# ML estimates for materials that may not exist (not simulated directly)

Calculations on Sn2Nb2O7 in Fd-3m with ML-r2SCAN with spin–orbit coupling yield a valence-band spin splitting of 0.0 meV.
With ML-r2SCAN with spin–orbit coupling, we obtain for InHF2 in P21/m a valence-band spin splitting of 0.0 meV.
Calculations on H8C3Cl2O in P21212 with ML-r2SCAN with spin–orbit coupling yield a valence-band spin splitting of 0.2 meV.
With ML-r2SCAN with spin–orbit coupling, we obtain for YIrH6 in P3221 a valence-band spin splitting of 37.2 meV.